Task: estimate the ML-HSE06 result for As vacancy in KNa5AlAs3 (P-1) (remark: further charges may be stable).
Answer: transition level ε(+1/0) measured from the VBM 1.29 eV